Surrogate-model predictions for real and hypothetical materials (not simulated directly)

We ran ML-r2SCAN+U shifted to the HSE06 gap on CuMg30VO32 (space group Pmmm) and found that its refractive index at 589 nm is 1.78.

We ran ML-r2SCAN shifted to the HSE06 gap on Mg6Rh5O15 (space group P1) and found that its refractive index at 589 nm is 2.02.